Machine-learning estimates, not calculations

Fm-3m ScB12(110) on Fm-3m Na2Te(110) was studied in estimated r2SCAN+rVV10 (remark: this method failed a lab check: work of separation), where its work of separation equals 1.2 J m⁻².